These calculated values have been blurred a little, so none is exact

compound, space group, system, method, remark, result
monoclinic HfZrO4, Pc, "Sc_Hf–Sr_Hf pair, long-range-ordered alloy", approximate HSE06 hybrid DFT, -, binding energy (positive if they attract) (between neutral defects) 0.57 eV
α-Al2O3, R-3c, F_O–Zr_Al pair, approximate HSE06 hybrid DFT, some electrons of F_O–Zr_Al(-3) may be the host's own, binding energy (positive if they attract) (F_O(-1) + Zr_Al(-1) + e⁻ → F_O–Zr_Al(-3)) 3.06 eV
hexagonal La2O3, P-3m1, Y on La's site next to Zr on La's site, approximate HSE06 hybrid DFT, a level of Zr_La(0) may be missing, binding energy (positive if they attract) (between neutral defects) -0.08 eV
monoclinic HfO2, P21/c, Ca_Hf–La_Hf pair, approximate HSE06 hybrid DFT, the host may rearrange around Ca_Hf–La_Hf(-1); the host may rearrange around Ca_Hf(0), binding energy (positive if they attract) (Ca_Hf(0) + La_Hf(-1) → Ca_Hf–La_Hf(-1)) 0.47 eV
β-Ga2O3, C2/m, Ti on Ga's site next to interstitial O, approximate HSE06 hybrid DFT, -, binding energy (positive if they attract) (between neutral defects) 1.35 eV
4H-SiC, -, Ti_Si–N_i pair, approximate HSE06 hybrid DFT, Ti_Si–N_i can rearrange into a lower defect; N_i can rearrange into a lower defect, binding energy (positive if they attract) (Ti_Si(0) + N_i(+2) → Ti_Si–N_i(+2)) 0.19 eV